Estimated by a model fitted to DFT

With estimated r2SCAN+rVV10, we obtain for Zr(0001) deposited on ζ-Fe2N-type W₂C(111) (remark: this method has passed no lab check, and failed one on pairs that react) an interfacial work of separation of 4.4 J/m2.
With estimated r2SCAN+rVV10, we obtain for Sb₂Te(0001) grown on CoSi(100) an interfacial work of separation of 1.2 J/m2.
Calculations on BaZrO₃(110) grown on Ag₂SeO₄(011) with estimated r2SCAN+rVV10 yield an interfacial work of separation of 1.5 J/m2.
With estimated r2SCAN+rVV10, we obtain for Rb₂O(110) grown on tetragonal BaTiO₃(110) an interfacial work of separation of 0.8 J/m2.
With estimated r2SCAN+rVV10, we obtain for La(001) on LaOCl(001) (matlockite structure) (remark: this method failed a lab check: a work of adhesion's change between two substrates) an interfacial work of separation of 0.6 J/m2.
With estimated r2SCAN+rVV10, we obtain for Ca(001) deposited on rhombohedral oxyfluoride-type YOF(0001) (remark: this method failed a lab check: a work of adhesion's change between two substrates) an interfacial work of separation of 0.6 J/m2.
Calculations on InGaAs₂(112) [zincblende (110)] grown on SiO₂(100) [P4₁2₁2] with estimated r2SCAN+rVV10 yield an interfacial work of separation of 1.5 J/m2.
Calculations on tetragonal BaTiO₃(110) grown on Na₂HgO₂(110) with estimated r2SCAN+rVV10 yield an interfacial work of separation of 0.8 J/m2.
Calculations on CuInO₂(11-20) grown on MgH₂(110) with estimated r2SCAN+rVV10 yield an interfacial work of separation of 1.1 J/m2.
With estimated r2SCAN+rVV10, we obtain for Ga(010) deposited on berlinite-type GaPO₄(01−12) (remark: this method failed a lab check: a work of adhesion's change between two substrates) an interfacial work of separation of 1.1 J/m2.
With estimated r2SCAN+rVV10, we obtain for LiBr(100) grown on Ba₃TiS₅(001) an interfacial work of separation of 0.4 J/m2.
Calculations on Ir(001) on PbO(001) (litharge structure) with estimated r2SCAN+rVV10 (remark: this method failed a lab check: a work of adhesion's change between two substrates) yield an interfacial work of separation of 1.3 J/m2.
Calculations on Bi₂Ir₂O₇(111) grown on Nb₃Pt(111) with estimated r2SCAN+rVV10 yield an interfacial work of separation of 4 J/m2.
Calculations on Bi₃Se₄(0001) grown on Bi(01-12) with estimated r2SCAN+rVV10 yield an interfacial work of separation of 0.3 J/m2.
Calculations on Pt₆Si₅(001) grown on SrY₂O₄(100) with estimated r2SCAN+rVV10 (remark: this method failed a lab check: work of separation) yield an interfacial work of separation of 1.7 J/m2.
With estimated r2SCAN+rVV10, we obtain for Hf₂Ge(211) grown on Cr₅B₃(101) an interfacial work of separation of 4.8 J/m2.